Estimates, from a fitted model

For each compound: ML-estimated band gap [eV]; ML-estimated volume per atom [Å³ per atom]; ML-estimated Debye temperature [K]; ML-estimated formation enthalpy [eV per atom]; ML-estimated static dielectric constant
Zn0.91Hg0.09Se, 2.0, 23.1, 254, -0.79, 10
K4W2Cl10S (I4/mmm), 1.4, 26.9, 175, -1.61, 7.4
ZrNBr0.25I0.75, 2.1, 21.9, 234, -1.67, 16
ScGa0.8In0.2S3, 2.4, 22.0, 308, -1.53, 12
MgMn4Te4Se, 2.0, 27.9, 179, -0.68, 12
Gd0.98Nd0.02InO3, 4.0, 14.13, 398, -2.87, 14
O13S3Si5Sm4, 4.5, 14.74, 417, -3.18, 10
Sb2Y4O11, 4.6, 12.97, 494, -3.13, 15
Cu1.2Ba1.8WO6, 2.4, 13.35, 336, -2.46, 20
Cs2CeP2O8, 2.7, 17.98, 279, -2.93, 7.8
K2Ga6GeAs2S15, 2.9, 23.4, 254, -0.83, 11
Cd3AgP0.8Ge0.2S6, 2.4, 22.7, 219, -0.56, 10
Cs2CdSi3Se8, 2.8, 30.5, 159, -0.91, 8
CsMg0.2W1.8O6, 3.4, 15.61, 285, -2.32, 21
Cu2MoCl5, 1.9, 21.7, 196, -0.93, 6.5
Sb1.7Ru0.3O3, 1.7, 15.61, 273, -1.40, 19
Ag3BiSeSI2, 1.4, 27.8, 121, -0.29, 20
Lu1.8Pr0.2O3, 5.6, 14.27, 386, -3.87, 13
ZnInAgTe3, 1.3, 31.1, 175, -0.39, 11
Na0.25K0.75MgAs, 1.3, 26.1, 303, -0.78, 12
C4BrN5O12, 3.3, 13.70, 226, -0.13, 4.1
Al0.77In0.23As0.8Sb0.2, 1.7, 25.0, 320, -0.45, 12
Cu0.15Mg2.85N2, 2.6, 12.25, 684, -0.90, 11
Fe0.99In0.01F2, 5.8, 12.16, 427, -2.48, 7.0